Learned estimates of DFT results for real and hypothetical materials (not first-principles results):

[ML-r2SCAN] body-centered tetragonal In, isolated Se solute atom: solution enthalpy referenced to the pure solute element = -0.08 eV
[ML-r2SCAN+U and HSE06] FeNiAgF6 (P-31c): static dielectric constant ε_0 = 6.13
[ML-r2SCAN] NbTaAs (P4/nmm): electrical resistivity at 300 K = 25.5 uOhm cm
[ML-r2SCANh] CuCrCs2S2 (P1): estimated band gap = 1.26 eV
[ML-r2SCAN+D3] Ge0.12As0.02Sb0.77Se0.09 glass (remark: a learned potential made the glass): estimated electronic gap not counting tail states = 1.01 eV
[ML-r2SCAN] WSrO4 (I41/amd) (remark: without LO-TO splitting): maximum zone-center phonon frequency (no LO-TO splitting) = 961 1/cm
[ML-r2SCAN] In2PtFr2Se6 (C2/m): valence-band hole effective mass = 1.10 mₑ
[ML-r2SCAN+U] MnCoNiF6 (P42nm): modulus of elasticity in shear = 34.7 GPa